Formula & Theory & Remark & Work of separation [J/m^2] \\
\hline
2L-AlSiSe₃ & ML-r2SCAN+rVV10 & this method failed a lab check & 0.246 \\
2L-ZrTe₅ & ML-r2SCAN+rVV10 & this method failed a lab check & 0.270 \\
2L-CrOBr & ML-r2SCAN+rVV10 & this method failed a lab check & 0.251 \\
2L-LaCl₂ & ML-r2SCAN+rVV10 & this method failed a lab check & 0.211 \\
2L-In₂SeS₂ & ML-r2SCAN+rVV10 & this method failed a lab check & 0.284 \\
2L-Cr₃Se₄ & ML-r2SCAN+rVV10 & this method failed a lab check & 0.368 \\
2L-BiSe₂ & ML-r2SCAN+rVV10 & this method failed a lab check & 0.338 \\
2L-TaCoP₂ & ML-r2SCAN+rVV10 & this method failed a lab check & 0.440 \\
2L-GeOCl & ML-r2SCAN+rVV10 & this method failed a lab check & 0.211 \\
2L-Pd₂PtSe₆ & ML-r2SCAN+rVV10 & this method failed a lab check & 0.395 \\
bilayer Y2PO5(OH) & ML-r2SCAN+rVV10 & this method failed a lab check & 0.489 \\
2L-TaMoS₄ & ML-r2SCAN+rVV10 & this method failed a lab check & 0.376 \\
bilayer CrI3 & ML-r2SCAN+rVV10 & this method failed a lab check & 0.212 \\
2L-AgC₂Se₂O₆F₆ & ML-r2SCAN+rVV10 & this method failed a lab check & 0.195 \\
2L-YRbP₂Se₆ & ML-r2SCAN+rVV10 & this method failed a lab check & 0.231 \\
2L-CuTeBr & ML-r2SCAN+rVV10 & this method failed a lab check & 0.318 \\